Surrogate-model predictions

Task: estimate the surrogate r2SCAN+rVV10 result for TaP(101) (I41md)/TiB(101) (Pnma).
Answer: work of separation 4.31 J/m²

Q: What does surrogate r2SCAN+rVV10 give for TaRu(110) (P4/mmm)/Sr2NI(11-20) (R-3m) (remark: this method failed a lab check: work of separation)?
A: The work of separation is 1.73 J/m².